## CeFr3O8P2 (P-3m1)
ML-r²SCAN+U results
CB1–CB2 separation within the CBM spin channel: 0.0 eV